Calculated results with some random noise added

Crystal, Space group, Case, Theory, Remark, Result
Y3Al5O12, Ia-3d, "Br migration by the interstitial mechanism, garnet, charge +1", approximate HSE06, -, 3D migration energy barrier Em 1.39 eV
hafnia (HfO2), Pca21, "hafnium-vacancy-assisted migration of hafnium-site yttrium, polar orthorhombic, q = -5", approximate HSE06, "The r2SCAN search in the smaller supercell gave a path whose top lies 0.7 eV above this path's highest saddle in that same cell; The guest and the vacancy have formal charges of one sign, so they may repel, and be kept together only by the definition", migration barrier along [0 0 1] 2.59 eV
CaF2, Fm-3m, "Na migration by the interstitial mechanism, fluorite-type, charge +1", approximate HSE06, -, 3D migration energy barrier Em 2.64 eV
La2O3, P-3m1, "Pd migration by the interstitial mechanism, hexagonal, charge 0", approximate r2SCAN, -, Em in the (0 0 1) plane 0.12 eV
silicon carbide (SiC), F-43m, "silver hopping between interstitial positions, 3C, q = +1", approximate r2SCAN, -, 3D migration energy barrier Em 1.14 eV
yttria (Y2O3), Ia-3, "silicon hopping between interstitial positions, bixbyite, q = +4", approximate HSE06, -, 3D migration energy barrier Em 2.85 eV
InGaZnO4, P2/m, "He migration by the interstitial mechanism, ordered crystalline, charge 0", approximate HSE06, -, migration barrier along [0 1 0] 1.48 eV
ordered Hf0.5Zr0.5O2, Pc, "argon hopping between interstitial positions, ordered ferroelectric, q = 0", approximate r2SCAN, "r2SCAN's barrier changed by -0.35 eV from the smaller supercell to the larger, so it may not be converged in the cell's size", migration barrier along [0 0 1] 1.68 eV
GeO2, P3121, "F migration by the interstitial mechanism, α-quartz, charge +1", approximate HSE06, -, migration barrier along [0 0 1] 1.95 eV
WS2, P63/mmc, "He migration by the interstitial mechanism, bulk 2H, charge 0", approximate HSE06, -, Em in the (0 0 1) plane 0.62 eV
LAO (LaAlO3), R-3c, "nickel hopping between interstitial positions, rhombohedral, q = +1, unpaired electrons: 1", approximate HSE06, -, 3D migration energy barrier Em 1.74 eV
BeO, P63mc, "Ca migration by the vacancy mechanism, wurtzite, on Be's site, paired with a vacancy of Be, charge -2", approximate HSE06, -, Em in the (0 0 1) plane 2.09 eV
BN, P63/mmc, "Sn migration by the interstitial mechanism, hexagonal, charge 0, unpaired electrons: 2", approximate r2SCAN, -, Em in the (0 0 1) plane 0.38 eV
carbon (C), Fd-3m, "silver hopping between interstitial positions, diamond-cubic, q = +1", approximate r2SCAN, -, 3D migration energy barrier Em 4.15 eV
molybdenum disulphide (MoS2), P63/mmc, "titanium hopping between interstitial positions, bulk 2H, q = +2, unpaired electrons: 2", approximate r2SCAN, "r2SCAN's barrier changed by -0.16 eV from the smaller supercell to the larger, so it may not be converged in the cell's size", Em in the (0 0 1) plane 1.56 eV
lithium tantalate (LiTaO3), R3c, "arsenic hopping between interstitial positions, rhombohedral, q = +3", approximate HSE06, -, 3D migration energy barrier Em 3 eV
aluminum nitride (AlN), P63mc, "carbon hopping between interstitial positions, wurtzite, q = +2", approximate HSE06, -, Em in the (0 0 1) plane 1.72 eV
nickel (Ni), Fm-3m, "nickel-vacancy-assisted migration of nickel-site palladium, fcc", approximate r2SCAN, -, 3D migration energy barrier Em 1.03 eV
zinc telluride (ZnTe), F-43m, "manganese hopping between interstitial positions, zinc-blende, q = +2, unpaired electrons: 5", approximate r2SCAN, -, 3D migration energy barrier Em 0.09 eV
tin dioxide (SnO2), P42/mnm, "germanium hopping between interstitial positions, rutile, q = +4", approximate HSE06, -, migration barrier along [0 0 1] 0.83 eV
hafnium silicate (HfSiO4), I41/amd, "gold hopping between interstitial positions, zircon-type, q = +1", approximate HSE06, -, migration barrier along [0 0 1] 0.34 eV
nickel monosilicide (NiSi), Pnma, "nickel-vacancy-assisted migration of nickel-site palladium, orthorhombic", approximate r2SCAN, -, 3D migration energy barrier Em 3.11 eV
ordered In0.5Ga0.5As, P-4m2, "oxygen hopping between interstitial positions, ordered zinc-blende, q = 0", approximate r2SCAN, -, Em in the (0 0 1) plane 1.77 eV
aluminum oxide (Al2O3), R-3c, "silver hopping between interstitial positions, corundum, q = +1", approximate r2SCAN, -, Em in the (0 0 1) plane 1.16 eV